# Machine-learning estimates for possibly hypothetical materials

With ML-r²SCAN+rVV10, we obtain for a film of Rh(001) on Co-terminated FeSi-structured CoSi(111) (remark: this method failed a lab check) a W_sep of 4.65 J m-2. Calculations on a film of Pd(001) on CuAl2-structured Ta2Si(101) with ML-r²SCAN+rVV10 (remark: this method failed a lab check) yield a W_sep of 5.02 J m-2. Calculations on a film of CuZn(110) on rock salt-structured ZrN(110) with ML-r²SCAN+rVV10 (remark: this method failed a lab check) yield a W_sep of 2.75 J m-2. With ML-r²SCAN+rVV10, we obtain for Pb(001) on BaSO4(001) (baryte structure) (remark: this method failed a lab check) a W_sep of 0.25 J m-2. Calculations on a film of Ta(110) on Ta-terminated TaN(0001) (ε-TaN type) with ML-r²SCAN+rVV10 (remark: this method failed a lab check) yield a W_sep of 6.01 J m-2. With ML-r²SCAN+rVV10, we obtain for a film of Li(110) on β-YF3-structured YF3(111) (remark: this method failed a lab check) a W_sep of 0.80 J m-2. Calculations on Re(0001) on Ga2O3(11−20) (corundum structure) with ML-r²SCAN+rVV10 (remark: this method failed a lab check) yield a W_sep of 2.10 J m-2. Calculations on Rh(111) on Li2O(111) (antifluorite structure) with ML-r²SCAN+rVV10 (remark: this method failed a lab check) yield a W_sep of 0.78 J m-2. Calculations on Co(0001) on Ni2Si(100) (Co2Si structure) with ML-r²SCAN+rVV10 (remark: this method failed a lab check) yield a W_sep of 3.84 J m-2. Calculations on Co(0001) on Sn-ended Ti2SnC(0001) (211 MAX structure) with ML-r²SCAN+rVV10 (remark: this method failed a lab check) yield a W_sep of 2.96 J m-2. With ML-r²SCAN+rVV10, we obtain for a film of Au(001) on C-terminated antiperovskite-structured Ti3AlC(001) (remark: this method failed a lab check) a W_sep of 3.04 J m-2. With ML-r²SCAN+rVV10, we obtain for a film of Ru(0001) on FeSi-structured RhSi(001) (remark: this method failed a lab check) a W_sep of 4.15 J m-2. Calculations on a film of Cu(001) on ilmenite-structured ZnTiO3(10−14) with ML-r²SCAN+rVV10 (remark: this method failed a lab check) yield a W_sep of 1.17 J m-2. With ML-r²SCAN+rVV10, we obtain for a film of Ni(001) on molybdenum disilicide-structured WSi2(001) (remark: this method failed a lab check) a W_sep of 4.76 J m-2. Calculations on a film of Cu(001) on Zr-terminated orthorhombic perovskite-structured SrZrO3(101) with ML-r²SCAN+rVV10 (remark: this method failed a lab check) yield a W_sep of 1.32 J m-2. Calculations on a film of W(110) on rock salt-structured KCl(110) with ML-r²SCAN+rVV10 (remark: this method failed a lab check) yield a W_sep of 0.54 J m-2.